This document contains no calculations or measurements, only machine-learned estimates of what each named method would give. Some random noise has been added.

With exchange and correlation described by estimated DFT-HSE06, the interstitial trapping energy for diamond cubic Si containing an interstitial Cl atom attached to the vacancy-dopant cluster AlV (remark: all defects neutral) is about 3.8 eV.
The estimated DFT-HSE06 functional places the capture energy (drop in energy on adding one neutral interstitial to the neutral cluster) for a vacancy decorated with one Ga on adjacent substitutional sites in Ge after capturing one Cr atom in an interstitial position at about 3.0 eV.
The full dissociation energy (cost of separating the cluster into a vacancy and individual dopants, all neutral) for a dopant-vacancy complex of composition NAl2V in diamond cubic elemental silicon, according to estimated DFT-HSE06, is 4.8 eV.
For a system consisting of the Be_Si-S_Si associate in zinc-blende Si0.5Ge0.5 (atomically ordered alloy), the estimated DFT-HSE06 pairing energy (neutral pair from neutral constituents, energy cost of separating the pair) is about 1.5 eV.
In this work, the stepwise interstitial binding energy for an extra Mn atom between lattice sites bound to a cluster of one Te substituted next to a vacancy in diamond-cubic germanium (Fd-3m, cubic) (remark: all defects neutral) at the estimated DFT-HSE06 level is about 3.4 eV.
Property: trapping energy (energy released when the neutral cluster binds one more neutral interstitial); system: an extra Cu atom between lattice sites bound to a vacancy decorated with one Sb on adjacent substitutional sites in diamond cubic Si (Fd-3m); estimated DFT-HSE06 value: about 3.58 eV.
The estimated DFT-HSE06 prediction for the trapping energy (energy released when the neutral cluster binds one more neutral interstitial) of a single C interstitial added to the vacancy-dopant cluster P2V in diamond-cubic Ge (Fd-3m) is 2.8 eV.
Estimated DFT-HSE06 | diamond-cubic Ge (Fd-3m, no. 227) containing a single S interstitial attached to the As3V complex | interstitial detachment energy (cost of moving the added interstitial far from the cluster, all species neutral) | 1.5 eV
Estimated DFT-HSE06 puts the binding energy (positive if they attract) (between neutral defects) for the Cu-S pair (Cu_Si–S_Si) in zinc blende Si0.5Ge0.5 (ordered alloy) at 1.9 eV.
Method: estimated DFT-HSE06; property: association energy (neutral defects, energy cost of separating the pair); structure: a complex of a tantalum substitutional and an oxygen interstitial in diamond-cubic germanium; value: about 1.8 eV.
Applied to the Al_i defect added to a single Sn2V defect in diamond cubic Si (remark: all defects neutral), estimated DFT-HSE06 gives the interstitial trapping energy as 4.5 eV.
Estimated pairing energy (> 0 is attractive) for neutral defects for the In_Ge–Niᵢ complex in zinc-blende Si₀.₅Ge₀.₅ (No. 216, an ordered alloy) (estimated DFT-HSE06): about 1.2 eV.
